Estimated by a model fitted to DFT

Crystal & Method & Remark & Result \\
\hline
ZrSiSe (001)/SiO$_2$ (001) (P4$_1$2$_1$2) & ML-r2SCAN+rVV10 & this method failed a lab check: work of separation & work of separation (WoS) 1 J/m^2 \\
Be (0001) on LaScO$_3$ (010) (orthorhombic perovskite type) & ML-r2SCAN+rVV10 & this method failed a lab check: a work of adhesion's change between two substrates & interfacial cleavage energy 0.9 J/m^2 \\
Fm-3m VN(100) on Fm-3m RbCl(100) & ML-r2SCAN+rVV10 & this method failed a lab check: work of separation & work of separation (WoS) 0.4 J/m^2 \\
Fm-3m Pt(110) on Fm-3m LiF(100) & ML-r2SCAN+rVV10 & this method failed a lab check: work of separation & work of separation (WoS) 0.5 J/m^2 \\
C2/m Nb2Se(001) on I4/mcm KN3(112) & ML-r2SCAN+rVV10 & this method failed a lab check: work of separation & work of separation (WoS) 0.6 J/m^2 \\
Ge (100)/Ba$_3$In$_2$O$_6$ (001) & ML-r2SCAN+rVV10 & - & work of separation (WoS) 1.6 J/m^2 \\
Zr$_3$GeO$_8$ (001)/YN (100) & ML-r2SCAN+rVV10 & - & work of separation (WoS) 1.6 J/m^2 \\
Pt (001) on ZrN (001) (rock salt type) & ML-r2SCAN+rVV10 & this method has passed no lab check, and failed one on pairs that react & interfacial cleavage energy 4 J/m^2 \\
MgB$_2$ (10-11)/α-W (110) & ML-r2SCAN+rVV10 & - & work of separation (WoS) 4.4 J/m^2 \\
Ir (001) on TiAl-terminated Ti$_3$AlN (111) (antiperovskite type) & ML-r2SCAN+rVV10 & this method has passed no lab check, and failed one on pairs that react & interfacial cleavage energy 6.5 J/m^2 \\
CoGa (110)/SrIn$_2$P$_2$ (0001) & ML-r2SCAN+rVV10 & this method failed a lab check: work of separation & work of separation (WoS) 2.1 J/m^2 \\
Dy$_2$O$_2$Te (101)/hexagonal ZnS (10-10) [4H polytype] & ML-r2SCAN+rVV10 & - & work of separation (WoS) 0.9 J/m^2 \\
K$_2$PtS$_2$ (011)/t-HfO$_2$ (001) & ML-r2SCAN+rVV10 & - & work of separation (WoS) 0.5 J/m^2 \\
ScSb (100)/NdGa$_2$ (10-12) & ML-r2SCAN+rVV10 & - & work of separation (WoS) 1.5 J/m^2 \\
CsPbF3(100) covered by BaNiO3(10-10) & ML-r2SCAN+rVV10 & - & work of separation (WoS) 0.6 J/m^2 \\
Ru (10-11)/hexagonal CdSe (10-10) & ML-r2SCAN+rVV10 & this method failed a lab check: work of separation & work of separation (WoS) 1.8 J/m^2 \\
NiSi$_2$ (110)/CuGaS$_2$ (101) & ML-r2SCAN+rVV10 & this method failed a lab check: work of separation & work of separation (WoS) 1.1 J/m^2 \\
Ba$_2$Nb$_5$O$_9$ (001)/Al (110) & ML-r2SCAN+rVV10 & - & work of separation (WoS) 1.1 J/m^2 \\
YbSi$_2$ (11-21)/TaP (103) & ML-r2SCAN+rVV10 & - & work of separation (WoS) 1.9 J/m^2 \\
Pa (101)/HfGe$_2$ (001) & ML-r2SCAN+rVV10 & - & work of separation (WoS) 3.3 J/m^2 \\
ThP (100)/MoB$_2$ (01-12) & ML-r2SCAN+rVV10 & - & work of separation (WoS) 2.4 J/m^2 \\
Rh (110)/Co$_2$B (211) & ML-r2SCAN+rVV10 & - & work of separation (WoS) 4.8 J/m^2 \\
Fm-3m ScS(100) on P42/ncm AuI(001) & ML-r2SCAN+rVV10 & this method failed a lab check: work of separation & work of separation (WoS) 0.4 J/m^2 \\
Ag$_2$BaSnS$_4$ (100)/BeTe (111)A & ML-r2SCAN+rVV10 & - & work of separation (WoS) 0.8 J/m^2 \\
Cr$_5$B$_3$ (001)/cubic LaAlO$_3$ (110) & ML-r2SCAN+rVV10 & this method failed a lab check: work of separation & work of separation (WoS) 2.3 J/m^2 \\
Co$_2$B (211)/cubic La (100) & ML-r2SCAN+rVV10 & - & work of separation (WoS) 3.8 J/m^2 \\
I4/mmm HfH2(112) on P63/mmc Hf(10-10) & ML-r2SCAN+rVV10 & - & work of separation (WoS) 3.9 J/m^2 \\
ThNi$_2$ (10-11)/SnSe (010) (Cmcm) & ML-r2SCAN+rVV10 & this method failed a lab check: work of separation & work of separation (WoS) 1.5 J/m^2 \\
P-3m1 Ta2C(0001) on Pm-3m ScPd3(100) & ML-r2SCAN+rVV10 & - & work of separation (WoS) 5 J/m^2 \\
Al (111) on MoB (110) (α-MoB type) & ML-r2SCAN+rVV10 & this method has passed no lab check, and failed one on pairs that react & interfacial cleavage energy 3 J/m^2 \\
cubic C (110)/ScAlN$_2$ (110) [wurtzite (10-10)] & ML-r2SCAN+rVV10 & - & work of separation (WoS) 3.2 J/m^2 \\
YGa$_2$ (10-11)/PdGe (101) & ML-r2SCAN+rVV10 & - & work of separation (WoS) 2.2 J/m^2 \\